Sc2Y2C3 (C2/m) by ML-r2SCAN meta-GGA => bulk resistivity times mean free path along the axis where the product is largest 237 ×10⁻¹⁶ Ω m²